# Estimates from a network trained on simulations for possibly hypothetical materials

According to ML-r²SCAN, tetragonal Be12 Pt1(111) [#139] has a WF of 4.75 eV. At the ML-r²SCAN level, monoclinic Al3 Hf5 N1 S6 [#12] shows a room-temperature resistivity of 68 μΩ cm. According to ML-r²SCAN, monoclinic Ga1 Ge2 Sr8 [#12] has an orientation-averaged linear expansion coefficient α(300 K) of 18.0 ppm/°C. According to ML-r2SCAN+rVV10 with HSE06 band edges, Pnma HfSi(210) on Pmn21 Cu2CdGeS4(110) (remark: this method failed a lab check) has an n-type Schottky barrier height of 0.67 eV. According to ML-r2SCAN+rVV10, bilayer CaSbBr3 (remark: this method failed a lab check) has an interfacial work of separation of 0.183 J/m^2. According to ML-r²SCAN, orthorhombic Al18 Fe2 Ge1 Ru15(114) [#71] has a specific surface energy of 2.26 J/m^2. According to ML-r²SCAN, orthorhombic Bi5 Ca2 Gd1 O11 [#33] has a hole effective mass mh* of 2.55 m_0. At the ML-r²SCAN level, SrCuSi4O10 [P4/ncc] shows an estimated E_gap of 2.08 eV. At the ML-r2SCAN with HSE06's shift level, amorphous Mg69Nb20Al11 oxide (remark: a learned potential made the glass; this method failed a lab check) shows an estimated Tauc gap of 4.54 eV. At the ML-r2SCAN+U level, triclinic Ca1 Ir1 O6 Sr2 [#1] shows a hole effective mass mh* of 6.1 m_0. According to ML-r2SCAN+U, Ba3MnS2O9 [P-3m1] has an incompressibility of 108 GPa. At the ML-r²SCAN level, orthorhombic Fe4 O9 Pt1 Si12 Ti6 [#51] shows an ωp of 1.94 eV. According to ML-r2SCAN+rVV10 with HSE06 band edges, the NiSi2 (111)–single-layer PbI2 interface (remark: this method failed a lab check) has an n-type Schottky barrier height of 0.23 eV. At the ML-r2SCAN with HSE06's shift level, a-Ge0.06Te0.23Se0.71 (remark: a learned potential made the glass; this method failed a lab check) shows an estimated Tauc gap of 1.04 eV. According to ML-r²SCAN, a neutral Co vacancy in MnCo2Pd3 [Cmmm] (Co-rich) has a formation enthalpy of 1.20 eV. At the ML-HSE06 level, orthorhombic Ge3 In1 N5 [#29] shows an estimated E_gap of 2.70 eV.